Surrogate-model predictions

We ran ML-predicted HSE06 on Nb on Hf's site next to P on Hf's site in polar orthorhombic HfO2 (remark: shallow levels aren't counted) and found that its energy of the +2/+1 transition above the valence band top is 3.93 eV. We ran surrogate HSE06 on the 1NN complex of Mg on the Al sublattice with an extra F atom between lattice sites in α-Al2O3 (remark: shallow levels aren't counted) and found that its transition level above valence band (+1/0) is 0.36 eV. When a complex of a N interstitial and a Ni_i interstitial in monoclinic ZrO2 in P21/c is calculated with ML-predicted HSE06 (remark: shallow levels aren't counted), the location of ε(+4/+3) above the valence band edge is 1.46 eV. We ran ML-predicted HSE06 on Cl on C's site next to Ga on C's site in 4H-SiC in P63mc (remark: shallow levels aren't counted) and found that its +2/+1 thermodynamic level (from VBM) is 2.21 eV. When one O atom in an interstitial position with an interstitial C atom as its nearest neighbour in wurtzite AlN is calculated with ML-HSE06 (remark: shallow levels aren't counted), the thermodynamic charge transition level (+2/0) from the valence band is 2.02 eV. We ran ML-estimated HSE06 on Cu on Ga's site next to a vacancy of N in wurtzite GaN in P63mc (remark: shallow levels aren't counted) and found that its +2/+1 ionization level above the VBM is 0.23 eV. When one Si atom in an interstitial position with Sb occupying one Si site as its nearest neighbour in low quartz (SiO2) is calculated with ML-predicted HSE06 (remark: shallow levels aren't counted), the -1/-2 level relative to the VBM is 7.51 eV.